{"compound": "RbAu(MoO4)2", "space_group": "Cmc21", "system": "at 300 K", "method": "ML-r2SCAN", "median speed (heat carriers) [km/s]": 1.66}